Machine-learning estimates, not calculations

Calculations on the O_C substitutional defect in the first coordination shell of Te occupying one C site in 4H-SiC with ML-predicted HSE06 yield a binding energy (positive if they attract) (Fermi level at the valence band's top) of -1.44 eV.
With ML-predicted HSE06, we obtain for one Sc atom in place of a host Hf atom immediately neighbouring B at a site normally held by Hf in m-HfO2 (remark: shallow levels aren't counted) a (0/-2) level measured from the valence band maximum of 1.33 eV.
Calculations on a Te_O substitution beside F at an O site in theta-Al2O3 with ML-predicted HSE06 yield a complex binding energy for total charge +1 of 0.51 eV.
Calculations on Mg on Si's site next to interstitial Si in α-quartz SiO2 with ML-predicted HSE06 yield a binding energy (attraction positive) for Mg_Si(-2) + Si_i(+2) → Mg_Si–Si_i(0) of 4.65 eV.
With estimated HSE06, we obtain for As on the O site paired with a O vacancy in the -1 charge state in ZrO2 (space group P21/c) (monoclinic) a migration barrier of 3.03 eV.
With ML-estimated HSE06, we obtain for the first-neighbour pair formed by N substituting for S and Ca at a site normally held by Mo in molybdenite (MoS2) (space group P63/mmc) a complex binding energy with E_F at mid-gap of 0.18 eV.
With ML-hybrid DFT (HSE06), we obtain for a defect pair of a vanadium interstitial and an Al interstitial in AlN (remark: shallow levels aren't counted) a (+1/0) donor level above the valence band of 4.58 eV.